Within ML-r²SCAN+rVV10, monolayer PtSe2 on RuAl(110) is found to have a unrelaxed work of separation of 1.81 J/m².

1L arsenene in contact with Zn(0001) was studied in ML-r²SCAN+rVV10, where its unrelaxed work of separation equals 0.47 J/m².

Within ML-r²SCAN+rVV10, 1L HfSe₂ in contact with Zn(101̄0) is found to have a unrelaxed work of separation of 0.43 J/m².

1L ZrS₃ in contact with Y(0001) was studied in ML-r²SCAN+rVV10, where its unrelaxed work of separation equals 5.94 J/m².

Within ML-r²SCAN+rVV10, 1L WSi₂N₄ in contact with AuIn₂(111) is found to have a unrelaxed work of separation of 0.30 J/m².

1L MoTe₂ in contact with Bi(0001) was studied in ML-r²SCAN+rVV10, where its unrelaxed work of separation equals 0.30 J/m².

1L TiS₃ in contact with 1T-TaSe₂ was studied in ML-r²SCAN+rVV10, where its unrelaxed work of separation equals 0.30 J/m².

1L PtTe₂ in contact with NbC(100) was studied in ML-r²SCAN+rVV10, where its unrelaxed work of separation equals 0.88 J/m².

Within ML-r²SCAN+rVV10, 1L h-BN in contact with RhTe₂ is found to have a unrelaxed work of separation of 0.25 J/m².

1L h-BN in contact with CoSi₂(111) was studied in ML-r²SCAN+rVV10, where its unrelaxed work of separation equals 0.29 J/m².

Within ML-r²SCAN+rVV10, 1L h-BN in contact with Pd(100) is found to have a unrelaxed work of separation of 0.62 J/m².

Within ML-r²SCAN+rVV10, monolayer WSe2 on Pt(111) is found to have a unrelaxed work of separation of 0.94 J/m².

Within ML-r²SCAN+rVV10, 1L PtS₂ in contact with Ag(111) is found to have a unrelaxed work of separation of 0.89 J/m².

Within ML-r²SCAN+rVV10, 1L PdS₂ in contact with Ag(100) is found to have a unrelaxed work of separation of 0.80 J/m².

monolayer MoSSe (S side down) on In(101) was studied in ML-r²SCAN+rVV10, where its unrelaxed work of separation equals 0.49 J/m².